Properties predicted by machine learning for real and hypothetical materials (not simulated directly).

We ran ML-HSE06 on amorphous Si-Al-Sc-O (cation ratio Si:Al:Sc = 63:22:15) (remark: a learned potential made the glass) and found that its predicted band gap Eg including band-tail states is 5.68 eV.
We ran ML-HSE06 on amorphous Si59La38Ta3 oxide (remark: a learned potential made the glass) and found that its predicted band gap Eg including band-tail states is 5.74 eV.